Surrogate-model predictions

P6/mmm TaB2(10-12) on F-43m BeS(100) | ML-estimated r2SCAN+rVV10 (remark: this method failed a lab check: work of separation) | work of separation 1.9 J/m²
Li2Te(110)/CdF2(110) junction | ML-estimated r2SCAN+rVV10 | work of separation 1.15 J/m²
VN(110) (rock salt structure) covered by Sr(001) | ML-estimated r2SCAN+rVV10 (remark: this method has passed no lab check, and failed one on pairs that react) | work of separation 2.21 J/m²
P-3m1 Sb2Te(0001) on P-6m2 TaN(10-11) | ML-estimated r2SCAN+rVV10 | work of separation 2.52 J/m²
4H SiC(0001)A on R-3m RbDyO2(0001) | ML-estimated r2SCAN+rVV10 | work of separation 0.45 J/m²
TiAl(001)/Ag2F(01-11) junction | ML-estimated r2SCAN+rVV10 | work of separation 3.74 J/m²
PbTi3O7(001)/hexagonal BN(0001) junction | ML-estimated r2SCAN+rVV10 | work of separation 0.38 J/m²
CoAl(111)/YOF(0001) junction | ML-estimated r2SCAN+rVV10 (remark: this method failed a lab check: work of separation) | work of separation 1.18 J/m²
SmRh(110)/VTc(110) junction | ML-estimated r2SCAN+rVV10 | work of separation 3.68 J/m²
P6/mmm LaCu2(10-10) on F-43m InAs(111)A | ML-estimated r2SCAN+rVV10 (remark: this method failed a lab check: work of separation) | work of separation 1.96 J/m²
TiGe2(111)/NbB2(0001) junction | ML-estimated r2SCAN+rVV10 | work of separation 3.94 J/m²
HoTl(111)/Ta3B2(100) junction | ML-estimated r2SCAN+rVV10 | work of separation 3.34 J/m²
P63/mmc AlTi4N3(0001) on Im-3m Na(111) | ML-estimated r2SCAN+rVV10 | work of separation 1.49 J/m²
WTe2(001)/Nb3B2(110) junction | ML-estimated r2SCAN+rVV10 | work of separation 1.75 J/m²
Fe(100)/NbAs(103) junction | ML-estimated r2SCAN+rVV10 | work of separation 3.26 J/m²
Be(0001)/V2Se9(110) junction | ML-estimated r2SCAN+rVV10 (remark: this method failed a lab check: work of separation) | work of separation 1.05 J/m²